Surrogate-model predictions

{"compound": "silicon", "system": "Zn at a site normally held by Si and the In-on-Si substitution on neighbouring sites", "method": "estimated HSE06", "remark": "shallow levels aren't counted", "energy of the +1/0 transition above the valence band top [eV]": 0.01}
{"compound": "B1 MgO", "system": "Ni interstitial beside Sc replacing a Mg atom", "method": "estimated HSE06", "binding energy associated with Sc_Mg(0) + Ni_i(0) + e⁻ → Sc_Mg–Ni_i(-1) [eV]": 0.68}
{"compound": "zinc-blende CdTe", "system": "F on the Te sublattice adjacent to one F atom in an interstitial position", "method": "ML-HSE06", "binding energy associated with F_Te(+1) + F_i(-1) → F_Te–F_i(0) [eV]": 0.99}
{"compound": "C", "space_group": "Fd-3m", "system": "Cr_C with a neighbouring V_C, q = 0, diamond-cubic", "method": "ML-predicted r2SCAN", "diffusion barrier [eV]": 8.27}
{"compound": "4H-SiC", "system": "complex of N replacing a C atom and W in place of one Si atom", "method": "surrogate HSE06", "binding energy (positive if they attract) (N_C(+1) + W_Si(0) → N_C–W_Si(+1)) [eV]": 0.64}
{"compound": "zinc-blende GaP", "system": "Fe at a site normally held by Ga with the N_i defect as its nearest neighbour", "method": "estimated HSE06", "neutral binding energy [eV]": 0.79}
{"compound": "wurtzite GaN", "space_group": "P63mc", "system": "Cl_i defect directly beside one Ga atom in an interstitial position", "method": "ML-predicted HSE06", "remark": "shallow levels aren't counted", "+4/+3 level relative to the VBM [eV]": 0.9}
{"compound": "alpha-quartz SiO2", "space_group": "P3221", "system": "As on Si's site next to Te on O's site", "method": "surrogate HSE06", "remark": "shallow levels aren't counted", "ε(+3/+2) − E_V [eV]": 0.15}
{"compound": "monoclinic ZrO2", "space_group": "P21/c", "system": "1NN complex of an interstitial O atom with interstitial F", "method": "ML-predicted HSE06", "remark": "shallow levels aren't counted", "transition level above valence band (-1/-3) [eV]": 2.6}
{"compound": "beta-Si3N4", "system": "single Se atom replacing N immediately neighbouring substitutional Hf on the Si site", "method": "ML-predicted HSE06", "remark": "shallow levels aren't counted", "CBM-referenced depth of ε(-2/-3) [eV]": 0.25}
{"compound": "anatase TiO2", "system": "V_O defect next to an interstitial Na atom", "method": "estimated HSE06", "complex binding energy, v_O(+2) + Na_i(+1) → v_O–Na_i(+3) [eV]": -0.14}
{"compound": "HfO2", "space_group": "Pca21", "system": "1NN complex of the Ag-on-Hf substitution with an interstitial C atom", "method": "ML-estimated HSE06", "energy gain upon Ag_Hf(-3) + C_i(-2) → Ag_Hf–C_i(-5) [eV]": -0.34}